In place of calculations or measurements, all entries below give a machine-learned model's estimate of what the named method would yield. Some random noise has been added.

Q: What is the ML-estimated HSE06 Eb (neutral defects, isolated defects minus complex) for interstitial Ag next to interstitial Zr in wurtzite AlN (P63mc)? A: 0.6 eV.
Within the ML-estimated HSE06 approximation, the binding energy E_b for neutral pair from neutral constituents (positive if bound) for the F-Fe pair (FN–FeB) in boron nitride (F-43m) takes the value 0.84 eV.
Here the binding energy (positive if they attract) (between neutral defects) for an interstitial Pt atom complexed with a Bi-on-Zr substitution (Pt_i–Bi_Zr) in monoclinic HfZrO4 (HZO) (#7, compositionally ordered alloy) is given by ML-estimated HSE06 as 1.57 eV.
Note on H replacing O adjacent to F at an interstitial site (H_O–F_i) in α-SnO: pair binding energy for neutral defects (energy released on pairing) with ML-estimated HSE06 is 1.3 eV.
For a F–Ti defect pair (F_As–Ti_i) in cubic gallium arsenide, we find the ML-estimated HSE06 binding energy of the complex for neutral pair from neutral constituents (isolated defects minus complex) to be about 1.7 eV.
Property: pairing energy for neutral defects (> 0 is attractive); system: W at an interstitial site next to interstitial Hf (W_i–Hf_i) in HfZrO4 (Pc, no. 7, an ordered alloy); ML-estimated HSE06 value: about 0.2 eV.
For the complex binding energy for neutral pair from neutral constituents (> 0 is attractive) for a nearest-neighbor P$_\text{C}$–Zr$_\text{C}$ pair in cubic carbon (C) (Fd$\bar{3}$m, No. 227), the ML-estimated HSE06 value is 0.60 eV.
For interstitial Mn next to interstitial O in ZrSiO4 (I41/amd), the ML-estimated HSE06 binding energy E_b for neutral pair from neutral constituents (positive means attraction) is about 3.8 eV.
In the ML-estimated HSE06 description of a pair made of lanthanum at the indium position and a gold interstitial defect in CuAu-type In0.5Ga0.5As (ordered arrangement of the alloy atoms), the pair binding energy (neutral pair from neutral constituents, positive means attraction) is 1.0 eV.
The value we adopt for the ML-estimated HSE06 binding energy (neutral pair from neutral constituents, energy cost of separating the pair) of a B–As defect pair (B_{i}–As_{O}) in o-hafnium dioxide (Pca21, #29) is 3.6 eV.
Checked the ML-estimated HSE06 binding energy (positive if they attract) (between neutral defects) for a defect pair of the N interstitial and the Nb interstitial in molybdenite (MoS2) (P63/mmc) and got 3.0 eV.
Here the binding energy (neutral defects, energy released on pairing) for the (Cu_Al + In_Al) complex in θ-alumina (C2/m) is given by ML-estimated HSE06 as 0.86 eV.
